* KB(SeO3)2 (space group Pnma), at 300 K: ML-DFT-r2SCAN k_L (no isotope scattering) 1.31 W/(m K)
* Y2SiO5 (−111) covered by Al (111): ML-r2SCAN+rVV10 with HSE06 band edges Schottky barrier height for electrons 2.18 eV